These calculated values have been blurred a little, so none is exact

approximate HSE06 gives C at a site normally held by O paired with one Ti atom in place of a host Hf atom at nearest-neighbour distance in monoclinic HfO2 a location of ε(+2/-2) above the valence band edge of 3.31 eV.